Estimated by a model fitted to DFT

[ML-estimated r²SCAN+rVV10] P63/m Nb3S4(10-10) on P-3m1 TiTe2(0001): work of separation per unit area = 1.11 J/m²